Surrogate-model predictions

With ML-estimated r²SCAN+rVV10, we obtain for Pm-3m NbIr3(111) on Fm-3m Cu(111) a work of interfacial separation of 4.01 J m⁻².

Calculations on YH₂(111)/TiTc(111) with ML-estimated r²SCAN+rVV10 yield a work of interfacial separation of 2.4 J m⁻².